Rough figures, taken from calculations and perturbed at random

With approximate HSE06, we obtain for Zr on Y's site next to interstitial O in bixbyite Y2O3 a transition level below conduction band (+1/-1) of 4.23 eV. With approximate HSE06, we obtain for a complex of the S-on-N substitution and substitutional Mg on the Al site at nearest-neighbour separation in w-AlN a ε(+1/0) measured down from the conduction band edge of 5.01 eV. Calculations on the nearest-neighbour configuration of Zn occupying one Sn site and Al on the Sn sublattice in rutile SnO2 with approximate HSE06 yield a charge transition level (-2/-3) below the conduction band minimum of 0.73 eV. Calculations on Mg at a site normally held by Hf directly beside the Si-on-Hf substitution in monoclinic HfO2 with approximate HSE06 (remark: the host may rearrange around Mg_Hf–Si_Hf(+1); a lower state of Mg_Hf–Si_Hf(+1) may be missing; the host may rearrange around Mg_Hf–Si_Hf(0)) yield a +1/0 thermodynamic level below the CBM of 4.63 eV. Calculations on a F atom occupying an O site in wurtzite BeO (P63mc) with approximate HSE06 (remark: some electrons of F_O(-3) may be the host's own) yield a depth of the -1/-3 level below the CBM of 0.69 eV. Calculations on Ca on Al's site next to Zn on Al's site in α-Al2O3 with approximate HSE06 yield a ε(-1/-2) measured down from the conduction band edge of 5.93 eV. With approximate HSE06, we obtain for the nearest-neighbour pair of the Al-on-Si substitution and one Se atom in place of a host Si atom in diamond cubic Si (Fd-3m) a +1/0 level below the conduction band minimum of 0.28 eV. With approximate HSE06, we obtain for a N_O substitution paired with Si in place of one Ge atom in argutite (GeO2) a transition level below conduction band (0/-1) of 1.67 eV. With approximate HSE06, we obtain for N on O's site next to interstitial H in c-In2O3 (remark: N_O–H_i(+4) may not be converged) a E_C − ε(+4/+3) of 1.91 eV. Calculations on the N_P-V_In pair in cubic InP (F-43m) with approximate HSE06 (remark: N_P–v_In(+1) can rearrange into a lower defect; the host may rearrange around N_P–v_In(+1); N_P–v_In can rearrange into a lower defect) yield a transition level below conduction band (+1/-2) of 1.06 eV. With approximate HSE06, we obtain for Y on Ti's site in anatase TiO2 (I41/amd) (remark: the host may rearrange around Y_Ti(+1)) a transition level below conduction band (+1/0) of 2.79 eV. With approximate HSE06, we obtain for the C_O-Cl_O complex in monoclinic ZrO2 (P21/c) (remark: the host may rearrange around C_O–Cl_O(+7); C_O–Cl_O(+7) may not be converged; a level of C_O–Cl_O may be missing) an energy of the +7/+4 transition below the conduction band bottom of 3.27 eV.